Estimates, from a fitted model

For each compound: ML-estimated formation energy [eV/atom]; ML-estimated melting point [K]; ML-estimated Debye temperature [kelvins]; ML-estimated Young's modulus [GPa]; ML-estimated thermal conductivity [W/(m K)]
TmNbS4 -1.55, 1600, 275, 73, 1.76
MgGe3 -0.05, 740, 315, 88, 16.7
In2Ir -0.27, 1300, 242, 132, 26.4
Ba3Zr3TiO11 -3.61, 2300, 493, 221, 2.23
Zn2Ag3F7 -1.87, 880, 259, 53, 1.41
CsAg 0.00, 580, 94.6, 12.0, 1.64
Ag3Rh 0.12, 1300, 246, 111, 77
Si3Y4 (I-43d) -0.84, 1900, 372, 116, 2.20